ML estimates (not calculations).

ML-r2SCAN with HSE06 band edges gives RhGe/diamond(001) (remark: this method failed a lab check) a barrier height Φ_Bn of 4.62 eV.